{"compound": "KPbPO4", "space_group": "Pnma", "method": "ML-HSE06", "birefringence": 0.041}
{"compound": "K2RhAgH6", "space_group": "P-3m1, #164", "method": "ML-r2SCAN, of the electrons alone, at long wavelengths", "birefringence": 0.479}
{"compound": "Y3Br2ClO3", "space_group": "P21/c, #14", "method": "ML-r2SCAN and r2SCAN+rVV10", "birefringence": 0.083}
{"compound": "AgAlSiSe4", "space_group": "I-4, #82", "method": "ML-HSE06", "birefringence": 0.027}